{"compound": "Ag2BiF5", "space_group": "Pnma", "method": "ML-r2SCAN shifted to the HSE06 gap", "onset of direct absorption at 1 per μm [eV]": 4.83}
{"compound": "SrDyCuS3", "space_group": "Pnma, No. 62", "method": "ML-r2SCAN shifted to the HSE06 gap", "onset of direct absorption at 1 per μm [eV]": 2.73}
{"compound": "YTi2GaFe2F18", "space_group": "P-1", "method": "ML-r2SCAN+U shifted to the HSE06 gap", "onset of direct absorption at 1 per μm [eV]": 2.44}
{"compound": "K2(PO2)(PO3)", "space_group": "P1", "method": "ML-r2SCAN shifted to the HSE06 gap", "onset of direct absorption at 1 per μm [eV]": 6.45}
{"compound": "vanadyl dichloride", "space_group": "C2/m, No. 12", "method": "ML-r2SCAN+rVV10 shifted to the HSE06 gap", "onset of direct absorption at 1 per μm [eV]": 2.98}
{"compound": "Na4Cd7AgI13Br2", "space_group": "P-3m1, No. 164", "method": "ML-r2SCAN+rVV10 shifted to the HSE06 gap", "onset of direct absorption at 1 per μm [eV]": 3.04}
{"compound": "NaBaNdWO6", "space_group": "F-43m, No. 216", "method": "ML-r2SCAN shifted to the HSE06 gap", "onset of direct absorption at 1 per μm [eV]": 4.41}
{"compound": "Cs3NaMgBr6", "space_group": "R-3c, No. 167", "method": "ML-r2SCAN+rVV10 shifted to the HSE06 gap", "onset of direct absorption at 1 per μm [eV]": 5.55}
{"compound": "Cr2Zr6O15", "space_group": "P1, No. 1", "method": "ML-r2SCAN+U shifted to the HSE06 gap", "onset of direct absorption at 1 per μm [eV]": 4.15}
{"compound": "CsRb2PuCl4F3", "space_group": "R3", "method": "ML-r2SCAN+rVV10 shifted to the HSE06 gap", "onset of direct absorption at 1 per μm [eV]": 3.86}
{"compound": "Ba4Ta2Ti3O15", "space_group": "P43212, No. 96", "method": "ML-r2SCAN shifted to the HSE06 gap", "onset of direct absorption at 1 per μm [eV]": 4.12}
{"compound": "Cu3Ti2O6", "space_group": "C2/m", "method": "ML-r2SCAN+U shifted to the HSE06 gap", "onset of direct absorption at 1 per μm [eV]": 2.17}
{"compound": "Cs5BiO6", "space_group": "C2/m, No. 12", "method": "ML-r2SCAN shifted to the HSE06 gap", "onset of direct absorption at 1 per μm [eV]": 2.87}
{"compound": "CsKSiHgSe4", "space_group": "P-1, No. 2", "method": "ML-r2SCAN+rVV10 shifted to the HSE06 gap", "onset of direct absorption at 1 per μm [eV]": 2.99}
{"compound": "CaCd2SeO6", "space_group": "C2/c, No. 15", "method": "ML-r2SCAN shifted to the HSE06 gap", "onset of direct absorption at 1 per μm [eV]": 3.30}
{"compound": "K4Li4Pa2SnTe8Pt4", "space_group": "P1, No. 1", "method": "ML-r2SCAN+rVV10 shifted to the HSE06 gap", "onset of direct absorption at 1 per μm [eV]": 1.51}
{"compound": "C19H25NO8", "space_group": "P1, No. 1", "method": "ML-r2SCAN+rVV10 shifted to the HSE06 gap", "onset of direct absorption at 1 per μm [eV]": 4.37}
{"compound": "Cr6H8CdBr2N2", "space_group": "P21/m", "method": "ML-r2SCAN+rVV10 shifted to the HSE06 gap", "onset of direct absorption at 1 per μm [eV]": 2.06}
{"compound": "InPTe4", "space_group": "P-42c", "method": "ML-r2SCAN+rVV10 shifted to the HSE06 gap", "onset of direct absorption at 1 per μm [eV]": 1.69}
{"compound": "Re2SnW21Se48", "space_group": "Cmce, No. 64", "method": "ML-r2SCAN+rVV10 shifted to the HSE06 gap", "onset of direct absorption at 1 per μm [eV]": 1.36}
{"compound": "MgBeIr4O8", "space_group": "Imm2, No. 44", "method": "ML-r2SCAN shifted to the HSE06 gap", "onset of direct absorption at 1 per μm [eV]": 2.30}
{"compound": "lanthanum oxide hydroxide", "space_group": "Pnma, No. 62", "method": "ML-r2SCAN shifted to the HSE06 gap", "onset of direct absorption at 1 per μm [eV]": 5.87}
{"compound": "AgOF", "space_group": "Immm, No. 71", "method": "ML-r2SCAN+U+rVV10 shifted to the HSE06 gap", "onset of direct absorption at 1 per μm [eV]": 2.35}
{"compound": "KPaO3", "space_group": "Pm-3m, No. 221", "method": "ML-r2SCAN+rVV10 shifted to the HSE06 gap", "onset of direct absorption at 1 per μm [eV]": 5.70}
{"compound": "TlPb2Ta3O10", "space_group": "P4/mmm, No. 123", "method": "ML-r2SCAN shifted to the HSE06 gap", "onset of direct absorption at 1 per μm [eV]": 4.19}
{"compound": "GdI2Cl", "space_group": "C2/m, No. 12", "method": "ML-r2SCAN+rVV10 shifted to the HSE06 gap", "onset of direct absorption at 1 per μm [eV]": 3.95}
{"compound": "BaBiLuO4", "space_group": "P21/m, No. 11", "method": "ML-r2SCAN shifted to the HSE06 gap", "onset of direct absorption at 1 per μm [eV]": 3.82}
{"compound": "TlCo(CO3)2", "space_group": "P-1, No. 2", "method": "ML-r2SCAN+U shifted to the HSE06 gap", "onset of direct absorption at 1 per μm [eV]": 4.23}
{"compound": "Cd2SeI2", "space_group": "P-3m1, No. 164", "method": "ML-r2SCAN shifted to the HSE06 gap", "onset of direct absorption at 1 per μm [eV]": 2.61}
{"compound": "SrLu2F8", "space_group": "Cmcm, No. 63", "method": "ML-r2SCAN shifted to the HSE06 gap", "onset of direct absorption at 1 per μm [eV]": 9.50}
{"compound": "RbGdW2O8", "space_group": "C2/c, No. 15", "method": "ML-r2SCAN shifted to the HSE06 gap", "onset of direct absorption at 1 per μm [eV]": 5.26}
{"compound": "FePbTi2O6", "space_group": "Amm2, No. 38", "method": "ML-r2SCAN shifted to the HSE06 gap", "onset of direct absorption at 1 per μm [eV]": 2.41}